Cu₄InNb(331) [F-43m]
functional: ML-DFT-r2SCAN
γ_surf: 1.65 J/m^2

CaSc₂(01-15) [R-3m]
functional: ML-DFT-r2SCAN
γ_surf: 0.83 J/m^2

SSr(331) [Fm-3m]
functional: ML-r2SCAN+rVV10
γ_surf: 0.92 J/m^2

Bi₂Te₃(10-10) [P-3c1]
functional: ML-DFT-r2SCAN
γ_surf: 0.28 J/m^2